Estimates, from a fitted model

# ML-estimated band gap [eV]; ML-estimated total thermal conductivity [W/(m K)]; ML-estimated Vickers hardness H_V [GPa]; ML-estimated formation enthalpy per atom [eV/atom]; ML-estimated low-frequency dielectric constant
Ir6Al32Se21 | 1.74 4.4 3.9 -0.78 15.1
ZnMn2N2 | 1.54 8.0 7.2 -0.39 17.6
SnAg2SrSe4 | 1.23 0.49 1.3 -0.78 13.7
La0.81Ti1.19O2.28N0.66 | 1.34 2.9 10 -3.1 51
HgMg3Se4 | 2.28 1.8 1.3 -1.1 9.3
Cs0.96Rb0.04NbSe2O7 | 4.06 1.2 3.0 -1.8 21.6
Cs1.6Rb2.4Ru2Cl10O | 1.17 0.56 1.2 -1.5 7.3
Bi2Hg3Cs3Te2Br11 | 2.18 0.22 0.55 -1.0 16.2
Bi2CuCsSe4 (space group Cmcm, orthorhombic) | 0.54 0.49 1.1 -0.55 36.4
Ca10Si16(B2O17)3 | 7.82 2.6 9 -3.2 7.9
As8Se3O9 | 2.84 1.7 1.2 -1.0 9.3
Ta2Cs3SbSe11 | 1.48 0.48 1.2 -0.8 11.1
MnAl0.9Ga0.1Br4 | 4.42 0.9 1.0 -1.3 5.3
Ag2BaSiSe3S (space group P1, triclinic) | 1.95 0.43 1.8 -0.9 11.7
Rb3Sb2Cl9 | 2.80 0.50 0.65 -1.5 12.9
Sc2Li3As3O12 | 5.19 4.1 6.3 -2.4 10.1